Within ML-HSE06+SOC, Al0.6875Ga0.3125As0.875P0.125/Al0.375Ga0.625P on GaAs(110) (remark: this method failed a lab check) is found to have a conduction-band offset (second layer minus the first layer) of -0.14 eV.